compound & symmetry & system & method & remark & donor level (0/+1) below E$_{c}$ [eV] \\
\hline
Sr3BiN & Pm-3m & Sn on Bi's site & ML-HSE06 hybrid DFT & further charges may be stable & 0.98 \\
Be$_{5}$ZnO$_{6}$ & No. 88 & Pd on the Zn site & ML-r²SCAN with HSE06 band edges & further charges may be stable & 4.39 \\